Surrogate-model predictions

- Si (Fd-3m), Cr migration by the vacancy mechanism, diamond-cubic, on Si's site, paired with a vacancy of Si, charge 0: ML-predicted DFT-r2SCAN migration barrier 1.53 eV
- anatase titanium dioxide, O-vacancy-assisted migration of O-site Si, neutral: surrogate DFT-r2SCAN migration barrier 2.27 eV
- zinc blende ZnSe, Zn-vacancy-assisted migration of Zn-site Cu, -2 charge state: ML-estimated DFT-HSE06 migration barrier 1.28 eV
- rock salt titanium carbide, Ti-vacancy-assisted migration of Ti-site Pd: surrogate DFT-r2SCAN migration barrier 4.67 eV
- rhombohedral yttrium oxyfluoride, interstitial S diffusion, +2 charge state: ML-DFT-r2SCAN migration barrier 1.48 eV
- ordered zinc blende Si0.5Ge0.5, interstitial Pd diffusion, +1 charge state: ML-predicted DFT-r2SCAN migration barrier 0.29 eV
- 4H-silicon carbide, interstitial Be diffusion, neutral: surrogate DFT-r2SCAN migration barrier 1.81 eV
- rhombohedral lanthanum aluminate, interstitial Cr diffusion, +4 charge state: ML-estimated DFT-HSE06 migration barrier 2.29 eV
- zinc blende ZnS, interstitial Nb diffusion, neutral: ML-predicted DFT-r2SCAN migration barrier 1.11 eV
- polar orthorhombic hafnium oxide, O-vacancy-assisted migration of O-site C, +2 charge state: surrogate DFT-HSE06 migration barrier 1.44 eV
- monoclinic zirconia, interstitial vanadium diffusion, +3 charge state: surrogate DFT-r2SCAN migration barrier 2.35 eV
- garnet YAG, interstitial Br diffusion, +1 charge state: ML-estimated DFT-r2SCAN migration barrier 1.09 eV
- zircon-type hafnium silicate, interstitial Ta diffusion, +1 charge state: estimated DFT-r2SCAN migration barrier 0.62 eV
- hexagonal lanthanum oxide, La-vacancy-assisted migration of La-site Ag, -5 charge state: ML-predicted DFT-r2SCAN migration barrier 1.4 eV
- bixbyite yttrium oxide, O-vacancy-assisted migration of O-site S, -2 charge state: ML-predicted DFT-r2SCAN migration barrier 3 eV
- zinc blende ZnTe, interstitial Ge diffusion, +2 charge state: ML-estimated DFT-HSE06 migration barrier 1.09 eV